Estimates, from a fitted model

For each compound: ML-estimated incompressibility [GPa]; ML-estimated highest zone-centre phonon frequency [cm-1]; ML-estimated average volume per atom [Å³ per atom]; ML-estimated Debye characteristic temperature [kelvin]
ReC2 401, 865, 9.07, 760
Cs2BeBr4 12.5, 429, 36.4, 120
YS₃ 54, 502, 21.3, 300
Ba₃MoClO₆ 46.4, 899, 19.76, 240
K₀.₁Rb₀.₉Cl 16.8, 145, 35.6, 170
SnSi₃Te₃.₆₈S₀.₃₂ 30.0, 419, 28.4, 200
Zn0.74Fe0.18Sm0.0064Mg0.0736Al2O4 212, 810, 9.59, 750
GaPd2Al2 [P4/nmm] 132, 325, 15.70, 350
FeAs₂Se₃.₇₆Te₀.₂₄ 28.1, 287, 23.6, 190
FeSiB 197, 741, 9.73, 730
AlSn₅ 53, 191, 25.8, 200
K₃ScF₆ 35.7, 506, 17.24, 340
Sc₂Pd 94, 243, 20.3, 280
Ba₂MgN₂ 49.4, 585, 22.3, 230
Fe₂W₃O₈ 154, 778, 11.21, 380
Zr₂.₄₇Ni₂Sn₀.₅₃ 134, 244, 17.56, 310
InO₂ [Fm3̄m, #225] 194, 631, 11.61, 410
HfGa12 71, 224, 17.75, 250
Fe₂GeO₅ 157, 839, 11.14, 540
ZnSi [P2₁3, #198] 80, 365, 16.66, 420
K3CaSr3SiF15 49.4, 592, 15.04, 340
B0.67C0.5N0.5 [F-43m] 375, 1305, 6.08, 1800
Nb₂S₅ 46.4, 489, 20.0, 290
Fe₃O 146, 485, 11.06, 330
Ba₂Ni₀.₉₆In₀.₀₄WO₆ 146, 827, 13.12, 400
HfS 154, 300, 17.12, 340
Sm₇ZnSbO₁₀ 125, 585, 16.35, 350
ErMg₆ 41.9, 288, 24.2, 340
Ca₂.₉₉Co₀.₀₁Fe₁.₉₈Al₀.₀₂Si₃O₁₂ 156, 960, 10.96, 720
Ag₂Ce(PO₄)₂ [P2₁/c, #14] 75, 1125, 13.62, 310
LiYS₂ 50.0, 326, 20.5, 350
MnNiP₃ 130, 450, 13.64, 490